Machine-learning estimates, not calculations

PrN(100) deposited on AlN(11-20) by ML-r2SCAN+rVV10 => W_sep 2.46 J m⁻²
Nb4O5(101) deposited on Ag(100) by ML-r2SCAN+rVV10 => W_sep 1.37 J m⁻²
W(110) on LiGaO2(010) (β-NaFeO2 type) by ML-r2SCAN+rVV10 (remark: this method failed a lab check: a work of adhesion's change between two substrates) => W_sep 2.25 J m⁻²
Gd2BiO2(001) deposited on Pt2Si(112) by ML-r2SCAN+rVV10 => W_sep 2.88 J m⁻²
V3Ge(100) deposited on TiSi2(010) [Cmcm] by ML-r2SCAN+rVV10 => W_sep 3.7 J m⁻²
Zr5Si3(0001) deposited on PtTe2(0001) by ML-r2SCAN+rVV10 => W_sep 2.09 J m⁻²
Hf(0001) on ZrO2(001) (tetragonal zirconia structure) by ML-r2SCAN+rVV10 (remark: this method failed a lab check: a work of adhesion's change between two substrates) => W_sep 2.6 J m⁻²
C2 Ni5Ge3(100) on Pmn21 Ag3PS4(100) by ML-r2SCAN+rVV10 (remark: this method failed a lab check: work of separation) => W_sep 1.97 J m⁻²
Ti5Si4(100) deposited on Sm2O2S(0001) by ML-r2SCAN+rVV10 (remark: this method failed a lab check: work of separation) => W_sep 2.16 J m⁻²
TbMg(100) deposited on Mo3Ga(100) by ML-r2SCAN+rVV10 => W_sep 3.23 J m⁻²
Pm-3m Ni3Ge(100) on I-42m Cu2HgGeS4(001) by ML-r2SCAN+rVV10 (remark: this method failed a lab check: work of separation) => W_sep 2.82 J m⁻²
Au(111) deposited on SrSn(010) by ML-r2SCAN+rVV10 => W_sep 1.56 J m⁻²
Hf2Si(101) deposited on Zr(0001) by ML-r2SCAN+rVV10 => W_sep 3.61 J m⁻²
Fm-3m Rh2P(110) on P-4m2 AlGaAs2(112) [zincblende (110)] by ML-r2SCAN+rVV10 (remark: this method failed a lab check: work of separation) => W_sep 2.16 J m⁻²
Pnma NaMgF3(101) on F-43m ZnS(100) by ML-r2SCAN+rVV10 => W_sep 0.76 J m⁻²
HoHg(110) deposited on CdF2(110) by ML-r2SCAN+rVV10 (remark: this method failed a lab check: work of separation) => W_sep 2.74 J m⁻²